Surrogate-model predictions

S on N's site next to interstitial Cu in BN [F-43m] was studied in surrogate HSE, where its binding energy (positive if they attract) (Fermi level at the conduction band's bottom) equals 1.45 eV.

A vacancy of Hf next to interstitial Fe in HfZrO4 [Pc] (an ordered alloy) was studied in ML-estimated HSE, where its binding energy (positive if they attract) (v_Hf(-4) + Fe_i(0) → v_Hf–Fe_i(-4)) equals 1.17 eV.

The Fe_Si–N_O center in α-quartz SiO2 [P3221, no. 154] was studied in ML-predicted HSE, where its binding energy (positive if they attract) (Fe_Si(0) + N_O(0) → Fe_Si–N_O(0)) equals 1.44 eV.

The Be_Zr–Si_Zr center in baddeleyite (ZrO2) was studied in ML-HSE, where its binding energy (positive if they attract) (Be_Zr(-2) + Si_Zr(-2) → Be_Zr–Si_Zr(-4)) equals 0 eV.

A vacancy of O next to interstitial Cr in monoclinic HfO2 [P21/c] was studied in ML-HSE, where its binding energy (positive if they attract) (v_O(0) + Cr_i(-1) → v_O–Cr_i(-1)) equals 1.36 eV.

Within ML-estimated HSE, the Be_Si–Cu_Si center in 4H-SiC is found to have a binding energy (positive if they attract) (Be_Si(-1) + Cu_Si(0) → Be_Si–Cu_Si(-1)) of 0.42 eV.

The Na_Al–V_N center in AlN was studied in ML-predicted HSE, where its binding energy (positive if they attract) (Na_Al(-1) + v_N(+1) → Na_Al–v_N(0)) equals 3.02 eV.

The S_N–Sr_Ga center in GaN was studied in ML-predicted HSE, where its binding energy (positive if they attract) (Fermi level at the conduction band's bottom) equals 0.39 eV.

The K_i–Mn_i center in Ge was studied in estimated HSE, where its binding energy (positive if they attract) (K_i(+1) + Mn_i(0) → K_i–Mn_i(+1)) equals 0.28 eV.

Within ML-HSE, Ti on Si's site next to interstitial Mn in diamond cubic Si [Fd-3m] is found to have a binding energy (positive if they attract) (Ti_Si(0) + Mn_i(0) → Ti_Si–Mn_i(0)) of 0.4 eV.

Within surrogate HSE, the C_Al–S_O center in α-Al2O3 [R-3c, no. 167] is found to have a binding energy (positive if they attract) (C_Al(0) + S_O(0) → C_Al–S_O(0)) of 1.99 eV.

Within estimated HSE, As on Mo's site next to interstitial F in 2H-MoS2 [P63/mmc] is found to have a binding energy (positive if they attract) (As_Mo(0) + F_i(-1) → As_Mo–F_i(-1)) of 0.15 eV.

Within ML-estimated HSE, Se on O's site next to interstitial Ti in rutile TiO2 [P42/mnm] is found to have a binding energy (positive if they attract) (Se_O(0) + Ti_i(+1) → Se_O–Ti_i(+1)) of 0.18 eV.

The Li_Zn–Sr_Zn center in ZnO was studied in ML-predicted HSE, where its binding energy (positive if they attract) (between neutral defects) equals 0.33 eV.

The Al_Ga–Cr_i center in InGaZnO4 [P2/m, no. 10] (an ordered alloy) was studied in ML-predicted HSE, where its binding energy (positive if they attract) (Fermi level at mid-gap) equals 0.1 eV.

Ti on In's site next to interstitial vanadium (V, which isn't a vacancy) in bixbyite In2O3 [Ia-3] was studied in ML-HSE, where its binding energy (positive if they attract) (between neutral defects) equals -0.11 eV.

The Y_Si–O_i center in β-Si3N4 [P63/m, no. 176] was studied in surrogate HSE, where its binding energy (positive if they attract) (Y_Si(-1) + O_i(-1) → Y_Si–O_i(-2)) equals 0.21 eV.